Task: estimate the ML-r2SCAN, quasi-harmonic to first order result for HfNbSi (Pnma, no. 62).
Answer: average linear CTE at room temperature (r2SCAN) 6.5 ppm/K

Q: What does ML-r²SCAN give for Ca₂La₄NbGaO₁₁ (P6₃/m, no. 176)?
A: The average linear thermal expansion coefficient at room temperature is 10.7 ppm/K.

Q: What does ML-r²SCAN give for ZrTiZnAs (P6₃/mmc, no. 194)?
A: The average linear thermal expansion coefficient at room temperature is 10.0 ppm/K.

Task: estimate the ML-r2SCAN, quasi-harmonic to first order result for TaNb₅WBi (Pmm2, no. 25).
Answer: average linear CTE at room temperature (r2SCAN) 6.4 ppm/K

Q: What does ML-r2SCAN+rVV10, quasi-harmonic to first order give for LiNi₅GeTeAs₂ (Pm, no. 6)?
A: The average linear CTE at room temperature (r2SCAN) is 15.3 ppm/K.

Q: What does ML-r2SCAN, quasi-harmonic to first order give for ordered Ba₃Ta₁.₅Nb₃.₅ (P2/c, no. 13)?
A: The average linear CTE at room temperature (r2SCAN) is 13.6 ppm/K.

Q: What does ML-r2SCAN, quasi-harmonic to first order give for Gd3Y3MoO12 (P4/mmm)?
A: The average linear CTE at room temperature (r2SCAN) is 9.8 ppm/K.

Q: What does ML-r2SCAN, quasi-harmonic to first order give for NaTlCl₂O₈ (P1̄, no. 2)?
A: The average linear CTE at room temperature (r2SCAN) is 29.9 ppm/K.

Task: estimate the ML-r2SCAN, quasi-harmonic to first order result for Mn₃Al₁₃Ir₅ (I4̄3m, no. 217).
Answer: average linear CTE at room temperature (r2SCAN) 9.1 ppm/K

Q: What does ML-r2SCAN, quasi-harmonic to first order give for Zn₅Co₃Ge₂Sb₅ (R3̄m, no. 166)?
A: The average linear CTE at room temperature (r2SCAN) is 14.8 ppm/K.

Q: What does ML-r2SCAN, quasi-harmonic to first order give for rocksaline MgWN₂?
A: The average linear CTE at room temperature (r2SCAN) is 5.2 ppm/K.

Task: estimate the ML-r2SCAN, quasi-harmonic to first order result for HfB2 (P6/mmm).
Answer: average linear CTE at room temperature (r2SCAN) 5.0 ppm/K

Task: estimate the ML-r²SCAN result for Y₄CuRh₁₅Se₁₅ (P3̄m1, no. 164).
Answer: average linear thermal expansion coefficient at room temperature 11.3 ppm/K

Q: What does ML-r2SCAN+rVV10, quasi-harmonic to first order give for Li₇B₇H₁₂C₂₅ (P6₃/mmc, no. 194)?
A: The average linear CTE at room temperature (r2SCAN) is 10.5 ppm/K.

Q: What does ML-r2SCAN, quasi-harmonic to first order give for AgZn2Al3 (Cmc21)?
A: The average linear CTE at room temperature (r2SCAN) is 17.4 ppm/K.

Task: estimate the ML-r²SCAN result for SeCr₄Sb₁₂ (Im3̄, no. 204).
Answer: average linear thermal expansion coefficient at room temperature 12.3 ppm/K

Q: What does ML-r²SCAN give for ordered NaSr₀.₅Ca₀.₅BO₃ (P2₁/c, no. 14)?
A: The average linear thermal expansion coefficient at room temperature is 14.5 ppm/K.

Q: What does ML-r²SCAN give for LaScC2 (P-1)?
A: The average linear thermal expansion coefficient at room temperature is 8.1 ppm/K.

Q: What does ML-r2SCAN, quasi-harmonic to first order give for GeZrN₂ (R3̄m, no. 166)?
A: The average linear CTE at room temperature (r2SCAN) is 13.3 ppm/K.

Q: What does ML-r²SCAN give for CuFeCr4S8 (F-43m)?
A: The average linear thermal expansion coefficient at room temperature is 8.1 ppm/K.

Q: What does ML-r2SCAN, quasi-harmonic to first order give for BiAlO₃ (Pcca, no. 54)?
A: The average linear CTE at room temperature (r2SCAN) is 4.5 ppm/K.

Q: What does ML-r2SCAN, quasi-harmonic to first order give for TiSc₃Ga₃ (R3̄m, no. 166)?
A: The average linear CTE at room temperature (r2SCAN) is 11.8 ppm/K.

Q: What does ML-r2SCAN, quasi-harmonic to first order give for TaNb₂W₂ (Cmcm, no. 63)?
A: The average linear CTE at room temperature (r2SCAN) is 5.9 ppm/K.

Q: What does ML-r2SCAN, quasi-harmonic to first order give for ScNiSb (F4̄3m, no. 216)?
A: The average linear CTE at room temperature (r2SCAN) is 10.2 ppm/K.

Q: What does ML-r²SCAN give for Ti₂YC (P6₃/mmc, no. 194)?
A: The average linear thermal expansion coefficient at room temperature is 6.7 ppm/K.

Q: What does ML-r2SCAN, quasi-harmonic to first order give for Mg₄P₆N₁₂Po (I4̄3m, no. 217)?
A: The average linear CTE at room temperature (r2SCAN) is 2.4 ppm/K.

Task: estimate the ML-r²SCAN result for Ba8BiSb2Te5 (P21/c).
Answer: average linear thermal expansion coefficient at room temperature 13.8 ppm/K

Task: estimate the ML-r2SCAN, quasi-harmonic to first order result for MoCrGe₃Sn (C2, no. 5).
Answer: average linear CTE at room temperature (r2SCAN) 13.7 ppm/K

Q: What does ML-r2SCAN, quasi-harmonic to first order give for ThGeAsN₄ (P1̄, no. 2)?
A: The average linear CTE at room temperature (r2SCAN) is 4.6 ppm/K.

Task: estimate the ML-r²SCAN result for Sc₃NbTe (Pm3̄m, no. 221).
Answer: average linear thermal expansion coefficient at room temperature 11.4 ppm/K

Q: What does ML-r²SCAN give for FeAg (P2₁3, no. 198)?
A: The average linear thermal expansion coefficient at room temperature is 18.1 ppm/K.

Q: What does ML-r²SCAN give for Re₅Al₃ (P4/nmm, no. 129)?
A: The average linear thermal expansion coefficient at room temperature is 6.0 ppm/K.